crystal; symmetry; case; functional; remark; result
trigonal Si3N4 (10-10) on cubic CaTe (100), fit 2; -; -; ML-r2SCAN+rVV10 with HSE06 band edges; -; valence band discontinuity ΔE_v (positive if higher in Si3N4) -2.1 eV
α-Al (111) deposited on bcc Mo (110), fit 3; -; -; ML-r2SCAN+rVV10; this method failed a lab check; work of separation 4.1 J/m^2
Pm-3m HoMg(110) on F-43m AlAs(110), fit 2; -; -; ML-r2SCAN+rVV10 with HSE06 band edges; "this method failed a lab check; 4f levels left out"; n-type barrier height 0.6 eV
Y2TaIr2PtSb3; I-4m2; (001) surface, from the bulk band edges; ML-HSE06; -; valence band maximum below the vacuum level 4.1 eV
Zr28Nb4SiC7N24; P4/mmm; -; ML-PBEsol; -; bulk resistivity at room temperature 25 μΩ·cm
Sc3Bi2Te; C2/m; -; ML-PBEsol; -; bulk resistivity at room temperature 25 μΩ·cm
amorphous Zn62Ge21Sn17 oxide; -; -; ML-r2SCAN+rVV10; a learned potential made the glass; density 5.5 g/cc
CsKSnTe5; I4/mcm; (100) facet, from the bulk band edges; ML-r2SCAN+rVV10; -; valence band maximum below the vacuum level 5.0 eV
amorphous Nb55Cr21Si15Ge9 oxide; -; -; ML-r2SCAN+rVV10; a learned potential made the glass; ΔE_form -2.7 eV per atom
rock salt-structured KCl (001)/Al (001) interface; -; -; ML-r2SCAN+rVV10; this method failed a lab check; work of separation 0.2 J/m^2
TlNb12WO33; Pmmm; (101) facet; ML-r²SCAN; -; surface energy per unit area 0.7 J/m^2
Al23Li23.5Si2.4O51.1 glass; -; -; ML-r2SCAN+rVV10; a learned potential made the glass; Young's modulus 101 GPa
Li2LaYNb20O32; P1; -; ML-HSE06; -; estimated band gap 1.1 eV
Ca2(BO3)Cl; P21/c; -; ML-r²SCAN; -; isotopically pure average lattice thermal conductivity at 300 K (r2SCAN, BTE) 3.1 W/(m K)
CuMg2ScS4; I-42m; (102) surface; ML-r²SCAN; -; surface energy per unit area 0.6 J/m^2
Fe6NiGa; P4/mmm; -; ML-r²SCAN; -; modulus of elasticity in shear 68 GPa